In(101) on CuAlO2(01−12) (delafossite structure) / ML-r2SCAN+rVV10 with HSE06 band edges / n-type Schottky barrier: 1.35 eV
Cu(111) on Sn-ended CaSnO3(010) (orthorhombic perovskite structure) / ML-r2SCAN+rVV10 with HSE06 band edges / n-type Schottky barrier: 1.44 eV
LaInO$_3$ (100) with an Al$_3$Sc (111) overlayer / ML-r2SCAN+rVV10 with HSE06 band edges / n-type Schottky barrier: 0.90 eV
Li$_2$SiO$_3$ (100) with a CoAl (110) overlayer / ML-r2SCAN+rVV10 with HSE06 band edges / n-type Schottky barrier: 3.39 eV
Sc(0001) on LaAlO3(10−14) (rhombohedral perovskite structure) / ML-r2SCAN+rVV10 with HSE06 band edges / n-type Schottky barrier: 0.80 eV
CaO (110) with an Ir (001) overlayer / ML-r2SCAN+rVV10 with HSE06 band edges / n-type Schottky barrier: 2.49 eV
BaO (001) with a Bi (0001) overlayer / ML-r2SCAN+rVV10 with HSE06 band edges / n-type Schottky barrier: 1.91 eV
Y$_2$O$_3$ (110) with a Pt (001) overlayer / ML-r2SCAN+rVV10 with HSE06 band edges / n-type Schottky barrier: 2.96 eV